Approximate values from a learned model (not first-principles results)

[ML-r²SCAN] BaAuAl2 (R-3m): bandwidth of hyperbolic dispersion = 0.000 eV
[ML-r2SCAN+rVV10] C12H12O3OsN (P-1): estimated fundamental gap including spin–orbit effects = 2.24 eV
[ML-r²SCAN] Cs2SrAs4O12 (P4/mmm): summed IR intensity ΣI_IR = 11683 km/mol
[ML-r²SCAN] GdHg2Sn (P4/mmm): Young's modulus = 76 GPa